Within ML-r²SCAN, Mo-Ni-B-Ir metallic glass (29 at.% Ni, 23 at.% B and 8 at.% Ir, balance Mo) (remark: a learned potential made the glass; the modulus is about 15% above a fully relaxed glass's) is found to have a Young's modulus of 199 GPa.
a-LaBON (27.4 at.% La, 14.1 at.% B, 50.9 at.% O and 7.6 at.% N) was studied in ML-r2SCAN+rVV10 (remark: a learned potential made the glass), where its Young's modulus equals 73 GPa.
Within ML-r2SCAN+rVV10, amorphous Si58La25Ca11Li6 oxide (remark: a learned potential made the glass) is found to have a Young's modulus of 72 GPa.
Within ML-r2SCAN+rVV10, a-Ga-Se-Ge-As (24 at.% Se, 23 at.% Ge and 19 at.% As, balance Ga) (remark: a learned potential made the glass) is found to have a Young's modulus of 59 GPa.
amorphous Y73Ta14Cu13 oxide was studied in ML-r2SCAN+rVV10 (remark: a learned potential made the glass), where its Young's modulus equals 111 GPa.
Within ML-r²SCAN, amorphous Co62B31Si7 (remark: a learned potential made the glass; the modulus is about 15% above a fully relaxed glass's) is found to have a Young's modulus of 212 GPa.
amorphous silicon aluminum lanthanum oxide (Al/(Si+Al+La) = 0.32, La/(Si+Al+La) = 0.29) was studied in ML-r2SCAN+rVV10 (remark: a learned potential made the glass), where its Young's modulus equals 84 GPa.
amorphous Cu48Zr36La16 oxynitride with 13% N was studied in ML-r2SCAN+rVV10 (remark: a learned potential made the glass), where its Young's modulus equals 99 GPa.